Estimates, from a fitted model

For each compound: ML-estimated enthalpy of formation [eV/atom]; ML-estimated volume per atom [Å³/atom]
Y2.81Th0.19Fe5O12 -2.60 11.94
UZr2O6 -3.74 12.72
SrPuO3 -3.45 15.48
UCd2 -0.07 23.4
PuCd2 -0.30 24.0
Ac0.1Nd0.9SF -3.30 18.42
Rb4UO5 -2.47 20.3